| Crystal | Space group | Theory | Direction-averaged coefficient of linear thermal expansion (CLTE) at room temperature [×10⁻⁶ K⁻¹] |
|---|---|---|---|
| ordered Sr0.5Ca0.5TmInO4 | No. 82 | ML-r2SCAN | 10.1 |
| ordered Mg0.75Zn0.25Se | No. 31 | ML-r2SCAN+rVV10 | 5.8 |